{"compound": "mullite-type Bi2Al4O9(100) covered by anti-bixbyite Mg3P2(110)", "method": "ML-r²SCAN+rVV10 with HSE06 band edges", "valence-band offset (Mg3P2 minus Bi2Al4O9) [eV]": 1.88}
{"compound": "cubic Rb2Te(110) covered by cubic ZnGa2O4(110)", "method": "ML-r²SCAN+rVV10 with HSE06 band edges", "valence-band offset (ZnGa2O4 minus Rb2Te) [eV]": -2.45}
{"compound": "cubic Ge(110) covered by cubic CaSe(100), fit 2", "method": "ML-r²SCAN+rVV10 with HSE06 band edges", "valence-band offset (CaSe minus Ge) [eV]": -1.65}
{"compound": "Fm-3m SrF2(110) on R-3m NaLuS2(10-14)", "method": "ML-r²SCAN+rVV10 with HSE06 band edges", "valence-band offset (SrF2 minus NaLuS2) [eV]": -4.91}
{"compound": "orthorhombic Ca2Ge(001) covered by cubic Li2Te(111)", "method": "ML-r²SCAN+rVV10 with HSE06 band edges", "valence-band offset (Li2Te minus Ca2Ge) [eV]": -2.37}
{"compound": "ferroelectric orthorhombic ZrO2(100) covered by hexagonal MoS2(0001), fit 2", "method": "ML-r²SCAN+rVV10 with HSE06 band edges", "valence-band offset (MoS2 minus ZrO2) [eV]": 2.65}
{"compound": "rhombohedral CrGeTe3(0001) covered by cubic BN(110)", "method": "ML-r²SCAN+rVV10 with HSE06 band edges", "valence-band offset (BN minus CrGeTe3) [eV]": -2.72}
{"compound": "hexagonal ZnO(10-10) covered by pyrite-type RuTe2(100)", "method": "ML-r²SCAN+rVV10 with HSE06 band edges", "valence-band offset (RuTe2 minus ZnO) [eV]": 1.13}